Output of a DFT surrogate (not first-principles results).

[ML-r2SCAN+rVV10 with HSE06 band edges] monolayer PdSe2 on TaN(100) (remark: this method failed a lab check): electron barrier = 0.98 eV
[ML-r2SCAN+rVV10 with HSE06 band edges] FeNi₃(100) deposited on Y₃GaO₆(110) (remark: this method failed a lab check): electron barrier = 1.91 eV
[an ML model of the study of adsorption in HSE06 (starting from r2SCAN's structures)] rhombohedral LiZrScTaC₂S₂ in R3̄m, No. 166, (0001) face: adsorption energy of H by HSE06 = 0.83 eV
[ML-r²SCAN] Ge4CP in I41md, (101) surface: adsorption energy of H by r2SCAN = -0.73 eV
[ML-r²SCAN] orthorhombic Ra₂CaF₆ in Immm, No. 71: hole mass = 5.1 m_e
[ML-r2SCAN with HSE06 band edges] NbGa₃/ZnO(0001) stack (remark: this method failed a lab check): electron barrier = -0.01 eV
[ML-r²SCAN] Mg₀.₇₆Si₀.₂Ti₀.₀₄O₁.₂₄ glass (remark: a learned potential made the glass): estimated gap with tail states = 3.61 eV
[ML-r2SCAN+D3] Ga₅Se₅Si₉Te₈₁ glass (remark: a learned potential made the glass): formation energy = 0.03 eV/atom
[ML-r²SCAN] monoclinic Ti₃Ga₁₀Ni₂₇ in C2/m, No. 12, (131) face: adsorption energy of H by r2SCAN = -0.94 eV
[ML-r2SCAN+rVV10] amorphous Ga17Ag9Se74 (remark: a learned potential made the glass): formation energy = -0.19 eV/atom
[ML-r²SCAN] tetragonal SrS₂ in I4/mmm, No. 139: mean linear thermal expansion at 300 K = 19.9 ppm/K
[ML-r2SCAN+rVV10] CdF₂(111)/ZnSe(111)A, coincidence cell 2 (remark: this method failed a lab check): work of separation = 0.76 J/m²
[ML-GW (G0W0@r2SCAN)] monoclinic CrInCuAgBi₄O₁₂ in P2/m, No. 10: estimated band gap = 1.23 eV
[ML-r²SCAN] rhombohedral LuMoC₂ in R3̄m, No. 166: bulk modulus = 242 GPa
[an ML model of a learned potential] Si₀.₈₁Y₀.₁₆Ti₀.₀₃OxNy glass (N/(N+O) = 0.22): density = 2.93 g/cm³
[ML-r²SCAN] orthorhombic Mg₂Ir₂Au in Immm, No. 71: shear modulus = 56 GPa
[ML-r2SCAN with HSE06 band edges] Al8SbAs7 in R-3, interstitial As (remark: further charges may be stable): transition level above valence band (+1/0) = 0.59 eV
[ML-r2SCAN with HSE06 band edges] Eu on AlN(0001) (remark: this method failed a lab check): electron barrier = 1.76 eV
[ML-r²SCAN] glassy B₁₇Co₃₃Y₅₀ (remark: a learned potential made the glass): formation energy = -0.03 eV/atom
[ML-r²SCAN] orthorhombic LiNaZn₃ in Cmmm, No. 65: estimated band gap = 0.00 eV
[ML-r2SCAN with HSE06 band edges] RhSb on CdZnTe2(001) (remark: this method failed a lab check): electron barrier = 0.83 eV
[ML-r2SCAN+rVV10] orthorhombic LaTaON₂ in I2₁2₁2₁, No. 24, (130) face: surface energy = 1.84 J/m2
[ML-r2SCAN+U] SnMn4O9 in P4/n: formation energy = -1.86 eV/atom
[ML-r2SCAN+rVV10] rhombohedral Sb in R3̄m, No. 166, Mn as a dilute alloying solute: heat of solution from its element = 0.63 eV